Machine-learning estimates, not calculations

crystal; space group; system; theory; remark; result
diamond-cubic Ge; -; Sb_Ge-Cl_i pair; ML-estimated HSE06; -; binding energy of the neutral pair 0.34 eV
tetragonal SrTiO3; I4/mcm; Mo_Sr-H_i complex; estimated HSE06; -; neutral complex dissociation energy 0.63 eV
hafnon, HfSiO4; -; 1NN complex of the Te_O substitutional defect with C occupying one O site; ML-HSE06; -; binding energy (positive if they attract) (Fermi level at the valence band's top) -3.1 eV
wurtzite AlN; -; Na_i defect directly beside C at a site normally held by N; ML-estimated HSE06; shallow levels aren't counted; ε(+4/+2) above the valence band maximum 0 eV
wurtzite ZnO; -; V_Zn-N_i complex; ML-estimated HSE06; shallow levels aren't counted; energy of the 0/-1 transition below the conduction band bottom 0.88 eV
α-quartz SiO2; P3221; As at a Si site next to Sr on the Si site; ML-estimated HSE06; shallow levels aren't counted; -1/-3 level below the conduction band minimum 1.61 eV
alpha-Al2O3; R-3c; F interstitial and substitutional N on the O site on neighbouring sites; ML-estimated HSE06; shallow levels aren't counted; distance of the +4/+3 level below the conduction band 7.76 eV
HfZrO4; Pc; C-on-Zr substitution directly beside an extra Na atom between lattice sites, an ordered alloy; ML-predicted HSE06; shallow levels aren't counted; E(-1/-3) − E_VBM 4.62 eV
alpha-SnO; P4/nmm; Li on Sn's site next to interstitial H; surrogate HSE06; -; Fermi-level-dependent binding energy at the valence band's top 0.71 eV
4H-SiC; P63mc; substitutional titanium on the silicon sublattice beside tellurium in place of one silicon atom; ML-predicted HSE06; -; binding energy (positive if they attract) (Te_Si(0) + Ti_Si(-1) → Te_Si–Ti_Si(-1)) 0.5 eV
wurtzite GaN; P63mc; Ge at a Ga site paired with Re in place of one Ga atom; surrogate HSE06; -; complex binding energy, Ge_Ga(+1) + Re_Ga(+1) → Ge_Ga–Re_Ga(+2) -0.4 eV
zinc-blende BAs; -; single Sb atom replacing B directly beside interstitial Li; ML-HSE06; shallow levels aren't counted; thermodynamic charge transition level (0/-1) from the valence band 1.8 eV
tetragonal ZrO2; -; Sb_int in the +5 charge state; ML-r2SCAN; -; migration barrier 2.76 eV
silicon; -; O on Si's site next to interstitial Mn; surrogate HSE06; shallow levels aren't counted; ε(+1/0) above the valence band maximum 0.89 eV
InGaZnO4; P2/m; Al_Ga substitutional defect immediately neighbouring La occupying one Zn site, an ordered alloy; ML-estimated HSE06; -; binding energy for Al_Ga(0) + La_Zn(+1) → Al_Ga–La_Zn(+1) 0.07 eV
TaN; P-6m2; vacancy-mediated Hf diffusion, WC-type, on Ta's site, paired with a vacancy of Ta; surrogate r2SCAN; -; migration barrier 4.09 eV